formula	symmetry	case	theory	electron affinity χ [eV]
Ti2CoO5	C2/c, No. 15	(1 0 0) face, from the bulk band edges	ML-r2SCAN+U	3.9
Ce2Ti6O13	C2/m	(001) surface, from the bulk band edges	ML-HSE	2.5
In3Al5O12	Ia-3d, No. 230	(1 1 0) face, from the bulk band edges	ML-HSE	3.8
ZnBeS2	P-4m2, No. 115	(1 1 2) face, from the bulk band edges	ML-HSE	2.7
Sr2Ga2O5	Ima2, No. 46	(1 2 1) face, from the bulk band edges	ML-HSE	2.6
BaAg2S2	Pnma	(001) surface, from the bulk band edges	ML-HSE	3.1
KAu2O6	P-31m, No. 162	(0001) face, from the bulk band edges	ML-r²SCAN	4.3
GeS2 (germanium disulphide)	Fd-3m, No. 227	(2 1 0) face, from the bulk band edges	ML-HSE	5.3